Learned estimates of DFT results (not simulated directly).

When EuSi2/Ge(110) is calculated with ML-r2SCAN with HSE06 band edges (remark: this method failed a lab check), the electron barrier is 0.64 eV. When La3Sn7/GaP(100) is calculated with ML-r2SCAN with HSE06 band edges (remark: this method failed a lab check), the electron barrier is 1.02 eV. We ran ML-r2SCAN with HSE06 band edges on YZn/InAs(100) (remark: this method failed a lab check) and found that its electron barrier is -0.64 eV. When VCoSi on CdZnTe2(001) is calculated with ML-r2SCAN with HSE06 band edges (remark: this method failed a lab check), the electron barrier is 0.86 eV. When V2AlC/4H-SiC(000-1) is calculated with ML-r2SCAN with HSE06 band edges (remark: this method failed a lab check), the electron barrier is 0.69 eV. We ran ML-r2SCAN with HSE06 band edges on YPb2/ZnO(0001) (remark: this method failed a lab check) and found that its electron barrier is -0.63 eV. When Ti3AlC2 on AlN(0001) is calculated with ML-r2SCAN with HSE06 band edges (remark: this method failed a lab check), the electron barrier is 3.29 eV. When NbB/AlGaAs2(001) is calculated with ML-r2SCAN with HSE06 band edges (remark: this method failed a lab check), the electron barrier is 0.92 eV. When YRh2 on ZnO(0001) is calculated with ML-r2SCAN with HSE06 band edges (remark: this method failed a lab check), the electron barrier is -0.43 eV. We ran ML-r2SCAN with HSE06 band edges on AuIn2/O-terminated diamond(100) (remark: this method failed a lab check) and found that its electron barrier is 3.19 eV. We ran ML-r2SCAN with HSE06 band edges on Re/Si(110), with Sn segregated at the interface (remark: this method failed a lab check) and found that its electron barrier is 0.44 eV. When VZn3/AlGaSb2(110) is calculated with ML-r2SCAN with HSE06 band edges (remark: this method failed a lab check), the electron barrier is 0.52 eV. We ran ML-r2SCAN with HSE06 band edges on Sr5Ge3/Cd2SeTe(001) (remark: this method failed a lab check) and found that its electron barrier is -0.32 eV. We ran ML-r2SCAN with HSE06 band edges on Au5Sn on 4H-SiC(000-1) (remark: this method failed a lab check) and found that its electron barrier is 1.24 eV. We ran ML-r2SCAN with HSE06 band edges on VPt3/c-BN(001) (remark: this method failed a lab check) and found that its electron barrier is 3.43 eV. When Hf2Pd/6H-SiC(0001) is calculated with ML-r2SCAN with HSE06 band edges (remark: this method failed a lab check), the electron barrier is 0.84 eV.